# Surrogate-model predictions for possibly hypothetical materials (not simulated directly)

ML-r2SCAN+rVV10 predicts that orthorhombic Ti3B4(001) on monoclinic NbSb2(10-1) has a smallest cross-interface atomic separation of 2.58 angstrom.

ML-r2SCAN+rVV10 gives orthorhombic MoP2(010) on cubic GaN(110) a smallest cross-interface atomic separation of 1.66 angstrom.